Learned estimates of DFT results for real and hypothetical materials.

At the ML-r²SCAN level, Mg2FeBO5 [Cm] (temperature: 300) shows an isotopically pure average lattice thermal conductivity at 300 K (r2SCAN, BTE) of 9.0 W m-1 K-1.
According to ML-r2SCAN+U, FeMnSiO5 [Pnnm] (temp. 300 K) has a monoisotopic lattice thermal conductivity of 6.1 W m-1 K-1.
At the ML-r2SCAN+rVV10 level, ZnAl2Se4 [Pm] (temperature: 300) shows an isotopically pure average lattice thermal conductivity at 300 K (r2SCAN, BTE) of 8.3 W m-1 K-1.
At the ML-r²SCAN level, ZnAl2O4 (zinc aluminate) [Fd-3m] (temp. 300 K) shows a monoisotopic lattice thermal conductivity of 30.1 W m-1 K-1.